Approximate values from a learned model for possibly hypothetical materials (not simulated directly)

We ran ML-DFT (r2SCAN) on trigonal Co6InGa5 (P-3m1) and found that its E_f is -0.09 eV atom⁻¹.